Surrogate-model predictions

| Formula | Method | Remark | Ideal work of separation [J m-2] |
|---|---|---|---|
| K(110) on SnO2(101) (rutile structure) | estimated r2SCAN+rVV10 | this method failed a lab check: a work of adhesion's change between two substrates | 1.76 |
| Fm-3m MgSe(100) on Pm-3m SrTiO3(110) | estimated r2SCAN+rVV10 | - | 0.88 |